Machine-learning estimates, not calculations

Co(0001) on Ta-ended Ta2N(10−11) (ε-Fe2N structure) | estimated r²SCAN+rVV10 (remark: this method has passed no lab check, and failed one on pairs that react) | interfacial cleavage energy: 4.65 J m-2
Ti(0001) coating on Mo-ended Mo₃Si(001) (A15 structure) | estimated r²SCAN+rVV10 (remark: this method has passed no lab check, and failed one on pairs that react) | interfacial cleavage energy: 4.75 J m-2
cubic MgAl₂O₄(110)/cubic RbI(110) | estimated r²SCAN+rVV10 | work of separation (WoS): 0.42 J m-2
face-centered cubic Rh(100)/cubic PdCu₃(110) | estimated r²SCAN+rVV10 | work of separation (WoS): 4.29 J m-2
cubic NdSe(100)/trigonal Ti₆O(0001) | estimated r²SCAN+rVV10 | work of separation (WoS): 2.22 J m-2
orthorhombic FeAl₆(111)/CsCl-type YbPd(110) | estimated r²SCAN+rVV10 | work of separation (WoS): 2.52 J m-2
P6/mmm YSi2(10-10) on P63/mmc C(0001) | estimated r²SCAN+rVV10 | work of separation (WoS): 0.31 J m-2
orthorhombic Ti₉Se₂(010)/monoclinic ZrO₂(111̄) | estimated r²SCAN+rVV10 (remark: this method failed a lab check: work of separation) | work of separation (WoS): 2.12 J m-2